Predictions of a model fitted to DFT for materials that may not exist

[ML-r²SCAN+rVV10 with HSE06 band edges] Fm-3m NaF(100) on P2/c InTaO4(010): valence band offset of the film with respect to the substrate = -2.20 eV
[ML-r²SCAN+rVV10 with HSE06 band edges] P212121 KAs(001) on Cmc21 Sr2Nb2O7(010): valence band offset of the film with respect to the substrate = 3.72 eV
[ML-r²SCAN+rVV10 with HSE06 band edges] P4mm PbTiO3(100) on P63/m Si3N4(0001): valence band offset of the film with respect to the substrate = -1.07 eV
[ML-r²SCAN+rVV10 with HSE06 band edges] spinel Mg2GeO4(110) on top of tetragonal ZnCN2(110): valence band offset of the film with respect to the substrate = -1.42 eV
[ML-r²SCAN+rVV10 with HSE06 band edges] rhombohedral GaF3(01-12) on top of monoclinic As2Te3(201): valence band offset of the film with respect to the substrate = -6.80 eV
[ML-r²SCAN+rVV10 with HSE06 band edges] P-62m CaAgP(10-10) on Pnna GeAsSe(001): valence band offset of the film with respect to the substrate = 1.88 eV
[ML-r²SCAN+rVV10 with HSE06 band edges] orthorhombic LaInO3(001) on top of orthorhombic AlGaN2(010) [wurtzite (10-10)]: valence band offset of the film with respect to the substrate = -0.87 eV
[ML-r²SCAN+rVV10 with HSE06 band edges] R-3c IrF3(01-12) on R-3c Ga2O3(01-12): valence band offset of the film with respect to the substrate = 2.22 eV
[ML-r²SCAN+rVV10 with HSE06 band edges] wurtz-stannite Cu2MgSiS4(110) on top of tetragonal Ca4Sb2O(001): valence band offset of the film with respect to the substrate = -1.40 eV
[ML-r²SCAN+rVV10 with HSE06 band edges] rhombohedral RbLuO2(0001) on top of hexagonal MoTe2(0001): valence band offset of the film with respect to the substrate = 0.21 eV
[ML-r²SCAN+rVV10 with HSE06 band edges] trigonal SiO2(10-10) on top of L-Mg2NF(100): valence band offset of the film with respect to the substrate = -2.86 eV
[ML-r²SCAN+rVV10 with HSE06 band edges] P21 Te2O5(100) on Fm-3m RbI(110): valence band offset of the film with respect to the substrate = -1.89 eV
[ML-r²SCAN+rVV10 with HSE06 band edges] F-43m GaN(110) on Fdd2 Au2O3(010), fit 3: valence band offset of the film with respect to the substrate = 0.08 eV
[ML-r²SCAN+rVV10 with HSE06 band edges] h-YInO3(10-10) on top of rhombohedral ZnGeO3(0001): valence band offset of the film with respect to the substrate = 0.72 eV
[ML-r²SCAN+rVV10 with HSE06 band edges] cubic FeS2(100) on top of tetragonal La2O2Te(101): valence band offset of the film with respect to the substrate = -1.87 eV
[ML-r²SCAN+rVV10 with HSE06 band edges] rhombohedral CuAlO2(01-12) on top of cubic BP(100): valence band offset of the film with respect to the substrate = -1.32 eV
[ML-r²SCAN+rVV10 with HSE06 band edges] tetragonal ThOTe(001) on top of tetragonal Si3Ge(110) [diamond structure (100)]: valence band offset of the film with respect to the substrate = -0.41 eV
[ML-r²SCAN+rVV10 with HSE06 band edges] trigonal Te(10-10) on top of antifluorite Na2O(110): valence band offset of the film with respect to the substrate = 1.65 eV
[ML-r²SCAN+rVV10 with HSE06 band edges] antifluorite K2S(111) on top of orthorhombic Zn2SnO4(101) [spinel (111)]: valence band offset of the film with respect to the substrate = 0.77 eV
[ML-r²SCAN+rVV10 with HSE06 band edges] tetragonal Si3Ge(112) [diamond structure (110)] on top of tetragonal AgGaS2(101), lattice match 2: valence band offset of the film with respect to the substrate = 1.18 eV
[ML-r²SCAN+rVV10 with HSE06 band edges] cubic ZnS(110) on top of cubic SrF2(110): valence band offset of the film with respect to the substrate = 4.25 eV
[ML-r²SCAN+rVV10 with HSE06 band edges] tetragonal Pb2ZrTiO6(110) [perovskite (100)] on top of hexagonal Si3N4(11-20): valence band offset of the film with respect to the substrate = -0.26 eV
[ML-r²SCAN+rVV10 with HSE06 band edges] trigonal La2O3(01-11) on top of trigonal BaZnO2(0001): valence band offset of the film with respect to the substrate = -0.26 eV
[ML-r²SCAN+rVV10 with HSE06 band edges] palmierite-type Sr3V2O8(0001) on top of SnSe(010) [Cmcm]: valence band offset of the film with respect to the substrate = -2.57 eV